Estimated by a model fitted to DFT

{"formula": "Fm-3m Co(110) on Pmc21 ScAlN2(110) [wurtzite (10-10)]", "xc": "ML-estimated r2SCAN+rVV10", "remark": "this method failed a lab check: work of separation", "work of separation W_sep [J m-2]": 2.28}